Surrogate-model predictions

- Ba3SiO5(001) with a LiPb(01-12) overlayer: ML-predicted r2SCAN+rVV10 (remark: this method failed a lab check: work of separation) work of separation 0.59 J/m²
- Cu(111) in contact with Pd2Si(11−21): ML-predicted r2SCAN+rVV10 (remark: this method has passed no lab check, and failed one on pairs that react) work of separation 2.85 J/m²
- NaO(0001) with a HfB2(0001) overlayer: ML-predicted r2SCAN+rVV10 (remark: this method failed a lab check: work of separation) work of separation 3.03 J/m²
- Ag2MoO4(110) with an InGaSb2(100) [zincblende (110)] overlayer: ML-predicted r2SCAN+rVV10 work of separation 0.93 J/m²